Rough figures, taken from calculations and perturbed at random.

The approximate HSE06 hybrid DFT binding energy (positive if they attract) (between neutral defects) for Al on C's site next to As on C's site in C (Fd-3m) is 4.11 eV.
Here the upper bound on the migration barrier (in all three dimensions) for interstitial chlorine diffusion in tetragonal OSn (+1 charge state) is given by approximate r2SCAN meta-GGA as about 2.3 eV.
System: Cr in Cu at 800 K; functional: approximate r2SCAN meta-GGA; segregation energy at the deepest site: about -0.3 eV.
The approximate r2SCAN meta-GGA result for the lowest energy found relative to the nearest pair (charge +2, 3.79 Å apart) of the In_Zn–F_O complex in OZn is -0.50 eV.
Approximate r2SCAN meta-GGA | Ge migration by the vacancy mechanism in Pt (Fm-3m, fcc, on Pt's site, paired with a vacancy of Pt) | migration barrier (in all three dimensions) | about 0.44 eV
Turning to the V_In–Li_Zn complex in monoclinic GaInO4Zn (P2/m, ordered arrangement of the alloy atoms) (remark: Li_Zn–v_In(0) can rearrange into a lower defect; the host may rearrange around Li_Zn–v_In(0); the host may rearrange around Li_Zn–v_In(-1); Li_Zn–v_In can rearrange into a lower defect), the approximate r2SCAN meta-GGA transition level above valence band (0/-1) amounts to about 0.72 eV.
Estimated segregation energy (from the interior of Si) for Cl in an interfacial interstitial site of the Si0.5Ge0.5/Si(001) heterostructure (at a coverage of 0.84 × 10¹⁴ atoms cm⁻²) (remark: the alloy is an ordered stand-in) (approximate r2SCAN meta-GGA): -0.06 eV.
Approximate HSE06 hybrid DFT segregation energy (from the interior of Al0.5Ga0.5As) for substitutional Cd on the Al or Ga site at the Al0.5Ga0.5As/GaAs(001) heterointerface (at a coverage of 1.56 × 10¹⁴ atoms cm⁻²): about -0.05 eV.
The approximate HSE06 hybrid DFT binding energy (positive if they attract) (Al_In(+1) + Mg_In(0) → Al_In–Mg_In(+1)) for the Mg_In–Al_In complex in bixbyite In2O3 (remark: the host may rearrange around Al_In–Mg_In(+1)) is 0.31 eV.
